compound, method, remark, Schottky barrier Φ_n [eV]
Pm-3m LaZn(100) on F-43m ZnSe(100), ML-r²SCAN+rVV10 with HSE06 band edges, this method failed a lab check, 0.78
"P4/mmm TiAl(101) on P-3m1 BaMg2Sb2(10-11), fit 2", ML-r²SCAN+rVV10 with HSE06 band edges, this method failed a lab check, 0.29
ScPt(110) (Pm-3m)/barium titanate (100) (Amm2) contact, ML-r²SCAN+rVV10 with HSE06 band edges, this method failed a lab check, 0.23
"NbRh₃(100) (Pm-3m)/boron arsenide (110) (F-43m) contact, lattice match 3", ML-r²SCAN+rVV10 with HSE06 band edges, this method failed a lab check, 1.38